Ag5InAl (Cmcm)
functional: ML-r2SCAN
ΔHf: 0.0 eV atom⁻¹

Rh-Ag compound Rh7Ag (#123), (111) surface
functional: ML-r2SCAN
E_vac − EF: 4.9 eV

Pm-3m YPt3(100) on F-43m beryllium sulfide (111)A, coincidence cell 2
functional: ML-r²SCAN+rVV10 with HSE06 band edges
remark: this method failed a lab check
Schottky barrier height for electrons: 1.8 eV

1L-GeS/zirconium carbide (100) interface
functional: ML-r²SCAN+rVV10 with HSE06 band edges
remark: this method failed a lab check
Schottky barrier height for electrons: 1.2 eV

Zn4MnTe5 (P3m1), Te and Mn on each other's sites, charge: 0
functional: ML-r²SCAN+rVV10
formation energy of a close antisite pair: 4.2 eV

SrHfV2O8 (P-3m1), (10-10) surface, from the bulk band edges
functional: ML-HSE06
ionization energy: 10.0 eV

Rb2PaO4 (P212121), O migration by the vacancy mechanism, charge: -2, path: the easiest
functional: ML-HSE06 on a learned potential's paths
diffusion barrier: 0.7 eV

Si3Te2Se (#164)
functional: ML-HSE06
predicted energy gap: 0.0 eV

elemental silver (#194), isolated Au solute atom
functional: ML-r2SCAN
solution energy E_sol (elemental solute reference): -0.1 eV

scandium titanium copper silicide Sc2TiCu4Si4 (#139)
functional: ML-r2SCAN
plasma energy: 3.1 eV

amorphous Si73Y18Al9 oxynitride with 53% N
functional: ML-r²SCAN+rVV10
remark: a learned potential made the glass
gravimetric density: 3.4 g cm⁻³

Sm3GeTe2 (C2/m), (111) surface
functional: ML-r2SCAN
E_vac − EF: 3.2 eV